Estimated by a model fitted to DFT

the tetragonal Ga2Te5(100)/orthorhombic Cs2Se3(110) interface was studied in surrogate r2SCAN+rVV10, where its interface separation energy equals 0.53 J m-2.
Within surrogate r2SCAN+rVV10, Fm-3m K2PtCl6(100) on P42/mnm MnF2(110) is found to have an interface separation energy of 0.32 J m-2.